Estimated by a model fitted to DFT

Calculations on the N-Zn pair (Nᵢ–Zn_Y) in cubic Y₂O₃ [Ia3̄] with ML-estimated HSE (remark: shallow levels aren't counted) yield a (4+/3+) level relative to the valence band maximum of 0.25 eV.

With ML-estimated HSE, we obtain for Al on C's site next to Bi on C's site in C [Fd-3m] a binding energy of the complex for neutral pair from neutral constituents (positive means attraction) of 3.76 eV.

Calculations on the Te-C pair (Te_N–C_Si) in β-Si₃N₄ with ML-HSE yield a binding energy of the complex for C_Si²⁻ + Te_N⁺ ⇌ (C_Si-Te_N)⁻ (positive means attraction) of 3.92 eV.

With surrogate HSE, we obtain for the Ga-C pair (Ga_Al–C_O) in theta-Al₂O₃ [C2/m] a binding energy of the complex for Fermi level at the conduction band minimum (positive means attraction) of 0.53 eV.

With ML-predicted HSE, we obtain for the Au-Ag pair (Au_Si–Ag_Si) in Si-I (remark: shallow levels aren't counted) a (0/−) level relative to the valence band maximum of 0.69 eV.

Calculations on N on O's site next to Si on Sn's site in rutile SnO2 [P42/mnm] with ML-estimated HSE (remark: shallow levels aren't counted) yield a (2+/0) level relative to the valence band maximum of 1.26 eV.

With surrogate HSE, we obtain for the O-In pair (Oᵢ–In_La) in A-La₂O₃ a binding energy of the complex for neutral pair from neutral constituents (positive means attraction) of 0.14 eV.

Calculations on the Cd-As pair (Cd_Ti–As_O) in tetragonal SrTiO₃ [I4/mcm] with ML-estimated HSE yield a binding energy of the complex for Fermi level in the middle of the gap (positive means attraction) of 0.76 eV.

Calculations on Mo on Hf's site next to Ti on Hf's site in monoclinic HfO2 [P21/c] with ML-estimated HSE (remark: shallow levels aren't counted) yield a (+/0) level relative to the valence band maximum of 3.26 eV.

Calculations on the vacancy-Ti pair (V_Cu–Ti_Cu) in Cu₂O (copper oxide) [Pn3̄m] with ML-HSE yield a binding energy of the complex for Ti_Cu⁺ + V_Cu⁻ ⇌ (Ti_Cu-V_Cu)⁰ (positive means attraction) of 0.84 eV.

With ML-predicted r²SCAN, we obtain for Si interstitial migration in MoS₂ (molybdenum sulfide) [P6₃/mmc] (bulk 2H, 4+ charge state) a migration barrier of 1.64 eV.

With ML-estimated HSE, we obtain for the Fe-Nb pair (Feᵢ–Nb_B) in hexagonal BN a binding energy of the complex for Fermi level at the conduction band minimum (positive means attraction) of 2.47 eV.

Calculations on Ge on Si's site next to interstitial N in α-quartz SiO2 [P3221] with ML-predicted HSE yield a binding energy of the complex for Ge_Si⁰ + Nᵢ²⁺ ⇌ (Ge_Si-Nᵢ)²⁺ (positive means attraction) of 0.15 eV.

With ML-predicted HSE, we obtain for As on Mg's site next to F on O's site in MgO [Fm-3m] a binding energy of the complex for As_Mg²⁺ + F_O⁺ ⇌ (As_Mg-F_O)³⁺ (positive means attraction) of -0.62 eV.

With estimated HSE, we obtain for the vacancy-F pair (V_As–F_As) in zinc-blende AlAs [F4̄3m] a binding energy of the complex for F_As⁺ + V_As⁺ ⇌ (F_As-V_As)²⁺ (positive means attraction) of 0.56 eV.

With estimated HSE, we obtain for the Y-Sr pair (Y_Ca–Sr_Ca) in cubic CaF₂ a binding energy of the complex for neutral pair from neutral constituents (positive means attraction) of 0.13 eV.